# ML estimates for materials that may not exist (not simulated directly)

ML-r²SCAN+U gives Mg2Mn6V3TcO20 (P63/mmc, no. 194) a mean linear thermal expansion at 300 K of 6 ppm/K.

ML-r2SCAN gives VCo2Al3 (Immm, no. 71) a mean linear thermal expansion at 300 K of 10 ppm/K.

ML-r2SCAN gives LiTa3Nb2Ga3C3 (P-6m2, no. 187) a mean linear thermal expansion at 300 K of 8 ppm/K.

ML-r²SCAN, quasi-harmonic to first order predicts that Ni6ZnGe (P-6m2, no. 187) has a mean linear thermal expansion at 300 K by r2SCAN of 13 10⁻⁶/K.

ML-r²SCAN, quasi-harmonic to first order predicts that Sc9In3O2 (P-3m1, no. 164) has a mean linear thermal expansion at 300 K by r2SCAN of 12 10⁻⁶/K.

ML-r²SCAN, quasi-harmonic to first order gives BaYSn4Pd2Au2 (F-43m) a mean linear thermal expansion at 300 K by r2SCAN of 16 10⁻⁶/K.

ML-r2SCAN gives YPdIn (Pnma, no. 62) a mean linear thermal expansion at 300 K of 13 ppm/K.

ML-r²SCAN, quasi-harmonic to first order predicts that Au3Al2B2 (Cmmm) has a mean linear thermal expansion at 300 K by r2SCAN of 13 10⁻⁶/K.

ML-r²SCAN, quasi-harmonic to first order predicts that CsYBi (I4/mmm, no. 139) has a mean linear thermal expansion at 300 K by r2SCAN of 20 10⁻⁶/K.

ML-r²SCAN, quasi-harmonic to first order gives BeW3N4 (Pm-3m, no. 221) a mean linear thermal expansion at 300 K by r2SCAN of 10 10⁻⁶/K.

ML-r²SCAN, quasi-harmonic to first order predicts that NbSb (P63/mmc, no. 194) has a mean linear thermal expansion at 300 K by r2SCAN of 8 10⁻⁶/K.

ML-r²SCAN, quasi-harmonic to first order predicts that Fe2B (I4/mcm, no. 140) has a mean linear thermal expansion at 300 K by r2SCAN of 9 10⁻⁶/K.

ML-r2SCAN predicts that Y14In32FeIr (Fm-3m, no. 225) has a mean linear thermal expansion at 300 K of 15 ppm/K.

ML-r²SCAN+U predicts that Sr12Ce4Ni3O20 (P-1) has a mean linear thermal expansion at 300 K of 12 ppm/K.

ML-r2SCAN predicts that MnGa (I41/amd, no. 141) has a mean linear thermal expansion at 300 K of 18 ppm/K.

ML-r²SCAN, quasi-harmonic to first order gives K3Cs2F4 (Cmme) a mean linear thermal expansion at 300 K by r2SCAN of 31 10⁻⁶/K.

ML-r²SCAN, quasi-harmonic to first order predicts that Sc2Zr5O13 (P-1, no. 2) has a mean linear thermal expansion at 300 K by r2SCAN of 7 10⁻⁶/K.

ML-r2SCAN gives Nb2O5 (C2/c, no. 15) a mean linear thermal expansion at 300 K of 4 ppm/K.

ML-r2SCAN predicts that Lu5Mo3 (P63/mcm, no. 193) has a mean linear thermal expansion at 300 K of 9 ppm/K.

ML-r2SCAN gives Sr5Pt2 (C2/c) a mean linear thermal expansion at 300 K of 15 ppm/K.

ML-r²SCAN+rVV10 gives Hg3ZnSe4 (P-43m, no. 215) a mean linear thermal expansion at 300 K of 5 ppm/K.

ML-r²SCAN, quasi-harmonic to first order gives LaOF (R-3m, no. 166) a mean linear thermal expansion at 300 K by r2SCAN of 12 10⁻⁶/K.

ML-r2SCAN gives FeNi (P4/mmm, no. 123) a mean linear thermal expansion at 300 K of 12 ppm/K.

ML-r²SCAN, quasi-harmonic to first order gives YbTaO4 (C2/c) a mean linear thermal expansion at 300 K by r2SCAN of 8 10⁻⁶/K.

ML-r²SCAN+rVV10 predicts that YbCd2Sb2 (P-3m1, no. 164) has a mean linear thermal expansion at 300 K of 15 ppm/K.

ML-r²SCAN, quasi-harmonic to first order predicts that TaNb2C2 (R-3m, no. 166) has a mean linear thermal expansion at 300 K by r2SCAN of 5 10⁻⁶/K.

ML-r²SCAN, quasi-harmonic to first order gives TiCrAlZn (F-43m, no. 216) a mean linear thermal expansion at 300 K by r2SCAN of 12 10⁻⁶/K.

ML-r2SCAN gives MgSiSbP (Cc) a mean linear thermal expansion at 300 K of 5 ppm/K.

ML-r2SCAN gives Ba6TiSn3O14 (I4/mmm) a mean linear thermal expansion at 300 K of 10 ppm/K.

ML-r²SCAN, quasi-harmonic to first order predicts that Ti4Nb2N3 (P4/mmm, no. 123) has a mean linear thermal expansion at 300 K by r2SCAN of 6 10⁻⁶/K.

ML-r2SCAN gives MnGa6O11 (Ia-3, no. 206) a mean linear thermal expansion at 300 K of 7 ppm/K.

ML-r2SCAN predicts that CsYO2 (P63/mmc, no. 194) has a mean linear thermal expansion at 300 K of 12 ppm/K.